According to ML-r²SCAN+U, BaMn2(P2O7)2 in P-1 (at 300 K) has a 90% quantile of the κ_L-weighted phonon frequency distribution of 289 cm^-1.

At the ML-r2SCAN level, FI2Tb in C2/c (at 300 kelvin) shows a 90% quantile of the κ_L-weighted phonon frequency distribution of 169 cm^-1.

At the ML-r²SCAN+rVV10 level, Pa2S11SeSr8 in P31c (at 300 kelvin) shows a 90% quantile of the κ_L-weighted phonon frequency distribution of 102 cm^-1.

According to ML-r²SCAN+rVV10, AgBaLaSTe2 in Cmcm (at 300 kelvin) has a 90% quantile of the κ_L-weighted phonon frequency distribution of 85 cm^-1.

According to ML-r2SCAN, Ba2As2S3 in C2/m (at 300 K) has a 90% quantile of the κ_L-weighted phonon frequency distribution of 90 cm^-1.

At the ML-r²SCAN+rVV10 level, Cr2S6Sb2SeTe in P-1 (at 300 kelvin) shows a 90% quantile of the κ_L-weighted phonon frequency distribution of 123 cm^-1.

At the ML-r²SCAN+U level, Cu3Mg4Se12Tb in Im-3 (at 300 kelvin) shows a 90% quantile of the κ_L-weighted phonon frequency distribution of 122 cm^-1.

At the ML-r²SCAN+U level, Mg13Mn17O46Sr in R-3 (at 300 kelvin) shows a 90% quantile of the κ_L-weighted phonon frequency distribution of 218 cm^-1.

According to ML-r²SCAN+U+rVV10, Cl16Fe2Ir2Ni3 in P-1 (at 300 kelvin) has a 90% quantile of the κ_L-weighted phonon frequency distribution of 76 cm^-1.

According to ML-r²SCAN+U, NNbO3Ti in Amm2 (at 300 kelvin) has a 90% quantile of the κ_L-weighted phonon frequency distribution of 272 cm^-1.

According to ML-r2SCAN, Na4As2S6 in C2/m (at 300 K) has a 90% quantile of the κ_L-weighted phonon frequency distribution of 121 cm^-1.

According to ML-r²SCAN+rVV10, Ca2In6Mg4S3Te12 in Pcca (at 300 kelvin) has a 90% quantile of the κ_L-weighted phonon frequency distribution of 79 cm^-1.